Machine-learning estimates, not calculations

TmAu(111)/PbSe(111) junction by estimated r2SCAN+rVV10 (remark: this method failed a lab check: work of separation) → work of interfacial separation 1.94 J/m^2
GaAs(110)/Sr₂ZnN₂(001) junction by estimated r2SCAN+rVV10 → work of interfacial separation 0.55 J/m^2
Ru(10-10)/NbRh₃(100) junction by estimated r2SCAN+rVV10 → work of interfacial separation 5.81 J/m^2
Pm-3m ZrIr3(111) on P21212 As2SO6(001) by estimated r2SCAN+rVV10 (remark: this method failed a lab check: work of separation) → work of interfacial separation 1.38 J/m^2
P4/mmm FePt(001) on C2/c Bi2Ti4O11(201) by estimated r2SCAN+rVV10 (remark: this method failed a lab check: work of separation) → work of interfacial separation 2.18 J/m^2
TbZn(100)/Mo₅Si₃(110) junction by estimated r2SCAN+rVV10 → work of interfacial separation 3.52 J/m^2
Cmcm Pd3S(001) on P213 CoSi(100) by estimated r2SCAN+rVV10 → work of interfacial separation 3.09 J/m^2
Ta₅B₆(010)/PdSb₂(100) junction by estimated r2SCAN+rVV10 → work of interfacial separation 2.55 J/m^2
I41md TaAs(001) on Fm-3m TmN(100) by estimated r2SCAN+rVV10 (remark: this method failed a lab check: work of separation) → work of interfacial separation 4.6 J/m^2
MgCO₃(10−14)–La(001) interface by estimated r2SCAN+rVV10 (remark: this method failed a lab check: a work of adhesion's change between two substrates) → work of separation (WoS) 0.61 J/m^2
CaZrO₃(010)/Bi₂OS₂(001) junction by estimated r2SCAN+rVV10 → work of interfacial separation 1.1 J/m^2
ScGe(010)/Ca₃BN₃(110) junction by estimated r2SCAN+rVV10 (remark: this method failed a lab check: work of separation) → work of interfacial separation 1.21 J/m^2